Rough figures, taken from calculations and perturbed at random

{"formula": "Y2O3", "sg": "Ia-3", "case": "interstitial Ru atom [+2], bixbyite", "xc": "approximate r2SCAN", "remark": "At the highest saddle the closed shell isn't the lowest electronic state; If the spin changes on the way, to 2 unpaired electrons, the barrier in r2SCAN could be as low as 3.00 eV; If the spin changes on the way, to 2 unpaired electrons, the barrier in HSE06 could be as low as 3.08 eV; If the spin changes on the way, to 4 unpaired electrons, the barrier in r2SCAN in the smaller cell could be as low as 3.35 eV", "migration barrier (in all three dimensions) [eV]": 3.79}
{"formula": "MgO", "sg": "Fm-3m", "case": "vacancy-mediated Zn_Mg (V_Mg partner) carrying total charge -2, rock-salt", "xc": "approximate r2SCAN", "remark": "1 of the search's elastic bands or relaxations gave no result, which could hide a lower path", "activation energy for migration (in all three dimensions) [eV]": 1.87}
{"formula": "GaN", "case": "Sb on interstitial sites carrying total charge +3, wurtzite", "xc": "approximate r2SCAN", "remark": "In r2SCAN another form that isn't compact lies up to 0.1 eV below the one that the barrier counts from", "migration barrier (within the (0 0 1) plane) [eV]": 1.49}
{"formula": "hcp Ru", "case": "Ni on Ru moving with a neighbouring V_Ru", "xc": "approximate r2SCAN", "long-range migration barrier (in all three dimensions) [eV]": 2.06}
{"formula": "Ga2O3", "case": "C_O–V_O complex in the 0 charge state, β-phase", "xc": "approximate HSE06", "kinetic barrier to long-range diffusion (along [0 1 0]) [eV]": 2.37}
{"formula": "ZrO2", "sg": "P21/c", "case": "+2 state of S on O moving with a neighbouring V_O, monoclinic", "xc": "approximate r2SCAN", "hopping barrier for long-range diffusion (within the (1 0 0) plane) [eV]": 2.07}
{"formula": "orthorhombic Si2N2O", "case": "interstitially diffusing Mn carrying total charge +2, unpaired electrons: 5", "xc": "approximate r2SCAN", "diffusion barrier (along [0 0 1]) [eV]": 0.19}
{"formula": "AlN", "case": "+1 state of interstitially diffusing Au, wurtzite", "xc": "approximate r2SCAN", "rate-limiting migration barrier (within the (0 0 1) plane) [eV]": 1.37}
{"formula": "rhombohedral LaAlO3", "case": "interstitially diffusing Zr in charge state +2, unpaired electrons: 2", "xc": "approximate HSE06", "remark": "In HSE06 the form with 0 unpaired electrons is 0.20 eV lower, and its own barrier is 2.22 eV", "diffusion barrier (in all three dimensions) [eV]": 1.64}
{"formula": "YOF", "sg": "R-3m", "case": "Li migration by the interstitial mechanism, rhombohedral, charge +1", "xc": "approximate r2SCAN", "remark": "The lowest form's or the saddle's largest moves, in the smaller cell and then in HSE06, add up to over 0.8 Å, so HSE06's value is less sure", "long-range migration barrier (within the (0 0 1) plane) [eV]": 1.83}
{"formula": "GeO2", "sg": "P3121", "case": "N hopping via vacancies, α-quartz, on O's site, paired with a vacancy of O, charge +1", "xc": "approximate r2SCAN", "remark": "r2SCAN's barrier changed by -0.34 eV from the smaller supercell to the larger, so it may not be converged in the cell's size; In r2SCAN a form with the empty site further from the guest, or the host further rearranged, lies up to 1.4 eV below the lowest compact form; The r2SCAN search in 243 sites also met a path whose top is at only about 2.0 eV", "rate-limiting migration barrier (in all three dimensions) [eV]": 2.65}
{"formula": "YF3", "case": "0 state of the Fe interstitial, orthorhombic, unpaired electrons: 2", "xc": "approximate r2SCAN", "remark": "The lowest form's or the saddle's largest moves, in the smaller cell and then in HSE06, add up to over 0.8 Å, so HSE06's value is less sure", "activation energy for migration (along [0 1 0]) [eV]": 0.1}
{"formula": "SiC", "sg": "P63mc", "case": "vacancy-mediated Te diffusion, 4H, on Si's site, paired with a vacancy of Si, charge +1, unpaired electrons: 1", "xc": "approximate r2SCAN", "long-range migration barrier (within the (0 0 1) plane) [eV]": 5.34}
{"formula": "TaN", "sg": "P-6m2", "case": "Ag migration by the vacancy mechanism, WC-type, on Ta's site, paired with a vacancy of Ta", "xc": "approximate r2SCAN", "migration energy (within the (0 0 1) plane) [eV]": 2.85}
{"formula": "BAs", "sg": "F-43m", "case": "Cr atom at an interstitial site in charge state +1, zinc-blende, unpaired electrons: 5", "xc": "approximate HSE06", "migration barrier (in all three dimensions) [eV]": 1.45}
{"formula": "In2O3", "sg": "Ia-3", "case": "Fe_In–V_In pair with charge -3, bixbyite, unpaired electrons: 5", "xc": "approximate r2SCAN", "migration barrier (in all three dimensions) [eV]": 1.79}
{"formula": "SnO", "sg": "P4/nmm", "case": "interstitial Cu diffusion, tetragonal, charge +1", "xc": "approximate r2SCAN", "rate-limiting migration barrier (within the (0 0 1) plane) [eV]": 0.12}
{"formula": "WSe2", "sg": "P63/mmc", "case": "In_i in the +1 charge state, bulk 2H", "xc": "approximate r2SCAN", "remark": "r2SCAN's barrier changed by -0.24 eV from the smaller supercell to the larger, so it may not be converged in the cell's size", "migration barrier (within the (0 0 1) plane) [eV]": 1.53}